A fitted model's guesses:

Calculations on the (01-11) surface of SiO2 in P3121 with ML-r2SCAN yield an occupied surface-state level above the bulk VBM of 1.7 eV. Calculations on a (100) slab of Ga2Ba2GeO7 in Cmc21, orthorhombic with ML-r2SCAN yield an occupied surface-state level above the bulk VBM of 0.18 eV. Calculations on a (001) slab of MgGeN2 in I-42d, tetragonal with ML-r2SCAN yield an occupied surface-state level above the bulk VBM of 0.8 eV. Calculations on the (015) surface of Mg15Be5Se16S4 in Immm with ML-r²SCAN+rVV10 yield an occupied surface-state level above the bulk VBM of 0.25 eV. Calculations on a (10-1) slab of ScCsS2O8 in P2/c, monoclinic with ML-r2SCAN yield an occupied surface-state level above the bulk VBM of 0.40 eV. Calculations on a (110) slab of NbRhBa2O6 in P21/c, monoclinic with ML-r2SCAN yield an occupied surface-state level above the bulk VBM of 0.28 eV. Calculations on a (201) slab of Ag4BaSe3 in P4/mmm, tetragonal with ML-r²SCAN+rVV10 yield an occupied surface-state level above the bulk VBM of 0.22 eV. Calculations on a (11-20) slab of YSiAsO6 in P312, trigonal with ML-r2SCAN yield an occupied surface-state level above the bulk VBM of 0.9 eV. Calculations on the (-111) surface of In6Sn8S19 in P1 with ML-r2SCAN yield an occupied surface-state level above the bulk VBM of 0.16 eV. With ML-r2SCAN, we obtain for a (031) slab of Nb2O5 in Pmmn, orthorhombic an occupied surface-state level above the bulk VBM of 0.6 eV. With ML-r2SCAN, we obtain for a (10-10) slab of Li4SbNb3O12 in R3, rhombohedral an occupied surface-state level above the bulk VBM of 0.50 eV. With ML-r2SCAN, we obtain for the (112) surface of ScO2 in I-42d an occupied surface-state level above the bulk VBM of 0.32 eV. Calculations on a (010) slab of TiO2 in Pca21, orthorhombic with ML-r2SCAN yield an occupied surface-state level above the bulk VBM of 0.17 eV. Calculations on a (121) slab of perovskite CrDyO3 with ML-r²SCAN+U yield an occupied surface-state level above the bulk VBM of 0.48 eV. With ML-r2SCAN, we obtain for a (01-12) slab of SnSrF6 in R-3, rhombohedral an occupied surface-state level above the bulk VBM of 0.47 eV. Calculations on a (010) slab of GaAlO3 in P212121, orthorhombic with ML-r²SCAN+U yield an occupied surface-state level above the bulk VBM of 0.7 eV. With ML-r2SCAN, we obtain for the (210) surface of MgTe in F-43m an occupied surface-state level above the bulk VBM of 1.3 eV. With ML-r²SCAN+U, we obtain for a (201) slab of BiNiO5As in P-1, triclinic an occupied surface-state level above the bulk VBM of 0.32 eV. Calculations on the (001) surface of KBa3Hf2TaO10 in P4/mmm with ML-r2SCAN yield an occupied surface-state level above the bulk VBM of 0.14 eV. With ML-r2SCAN, we obtain for a (010) slab of ZnSe2O5 in C2/c, monoclinic an occupied surface-state level above the bulk VBM of 0.19 eV. With ML-r2SCAN, we obtain for a (-111) slab of CoK2S8O26 in P-1, triclinic an occupied surface-state level above the bulk VBM of 0.17 eV. Calculations on a (410) slab of Al3Be3Y6N11 in Pnma, orthorhombic with ML-r2SCAN yield an occupied surface-state level above the bulk VBM of 0.32 eV. With ML-r2SCAN, we obtain for the (001) surface of Ca16VSi7O32 in P1 an occupied surface-state level above the bulk VBM of 0.33 eV. Calculations on the (110) surface of GeRuO4 in Cmmm with ML-r²SCAN+U yield an occupied surface-state level above the bulk VBM of 0.24 eV. Calculations on a (11-1) slab of TaCaF7 in P21/m, monoclinic with ML-r2SCAN yield an occupied surface-state level above the bulk VBM of 0.39 eV. Calculations on the (11-3) surface of MgAu2F8 in C2/m with ML-r2SCAN yield an occupied surface-state level above the bulk VBM of 0.6 eV. Calculations on a (10-12) slab of ZnCaSe2 in P3m1, trigonal with ML-r²SCAN+rVV10 yield an occupied surface-state level above the bulk VBM of 0.24 eV. With ML-r²SCAN+rVV10, we obtain for a (110) slab of CdCuRbF6 in Imma, orthorhombic an occupied surface-state level above the bulk VBM of 0.23 eV. With ML-r²SCAN+U, we obtain for a (11-1) slab of PdSm4O7 in P-1, triclinic an occupied surface-state level above the bulk VBM of 0.29 eV. With ML-r²SCAN+rVV10, we obtain for a (100) slab of Al2Si2GeTeS4 in I-42d, tetragonal an occupied surface-state level above the bulk VBM of 0.29 eV. With ML-r2SCAN, we obtain for the (110) surface of Gd5Sc3O12 in I212121 an occupied surface-state level above the bulk VBM of 0.29 eV. With ML-r2SCAN, we obtain for a (001) slab of Al2Ca3P4 in C2/c, monoclinic an occupied surface-state level above the bulk VBM of 0.21 eV.